{"compound": "YPd3–germanium(110) interface", "method": "ML-r2SCAN", "interface energy per unit area [J/m^2]": 0.15}
{"compound": "Fe(110) on ZnO(11−20) (wurtzite structure)", "method": "ML-r²SCAN+rVV10 with HSE06 band edges", "n-SBH [eV]": -0.10}
{"compound": "monoclinic AlHfO3F", "space_group": "Pc, No. 7", "method": "ML-HSE06", "electronic part of the relative permittivity (εel)": 3.42}
{"compound": "orthorhombic K2AgTaTe4", "space_group": "Fddd, No. 70", "system": "neutral V_Ag center, silver-rich environment", "method": "ML-r²SCAN+rVV10", "defect formation energy [eV]": 1.10}
{"compound": "rhombohedral silver tungstate", "space_group": "R-3, No. 148", "system": "for T = 300 K", "method": "ML-r2SCAN", "lattice thermal conductivity without isotope scattering [W m-1 K-1]": 0.59}
{"compound": "cubic ordered In0.75Ga1.25O3", "space_group": "Ia-3d, No. 230", "system": "H_i center", "method": "an ML model of the study of a defect (r²SCAN, against HSE06's band edges)", "remark": "further charges may be stable", "defect formation energy E_f (EF at midgap, most favorable chemical potentials) [eV]": -0.35}
{"compound": "monoclinic Tl4ScIn3S8", "space_group": "Cc, No. 9", "system": "(010) slab", "method": "ML-RPBE", "H adsorption energy (RPBE) [eV]": 0.59}
{"compound": "orthorhombic TiGaSi", "space_group": "Cmcm, No. 63", "system": "(111) slab", "method": "ML-RPBE", "H adsorption energy (RPBE) [eV]": -0.09}
{"compound": "amorphous Sb22Se61Te17", "method": "ML-r²SCAN+D3", "remark": "a learned potential made the glass", "form. energy [eV atom⁻¹]": -0.04}
{"compound": "strontium(111) on top of yttrium fluoride (010) (β-YF3 type)", "method": "ML-r²SCAN+rVV10 with HSE06 band edges", "n-SBH [eV]": 2.10}
{"compound": "La3RhSe2", "space_group": "I4/mmm", "method": "ML-r²SCAN+rVV10", "bulk elastic modulus [GPa]": 69}
{"compound": "AgBi2Se3Cl", "space_group": "P21/m", "system": "Pb on Bi's site", "method": "ML-HSE06", "remark": "further charges may be stable", "(+/0) CTL above the VBM [eV]": 0.11}
{"compound": "trigonal KGdO2", "space_group": "P3m1, No. 156", "system": "I_O center", "method": "ML-HSE06", "remark": "further charges may be stable", "(+/0) CTL above the VBM [eV]": 4.87}
{"compound": "amorphous La52Nb23Ni17Al8 oxide", "method": "ML-r2SCAN", "remark": "a learned potential made the glass", "static dielectric constant": 22.0}
{"compound": "Ag2Zn2TeO6", "space_group": "C2/m", "method": "ML-r2SCAN", "electronic part of the relative permittivity (εel)": 4.09}
{"compound": "orthorhombic NH4LiSeO4", "space_group": "Pna21, No. 33", "system": "(110) slab, from the bulk band edges", "method": "ML-HSE06", "ionization potential (IP) [eV]": 7.70}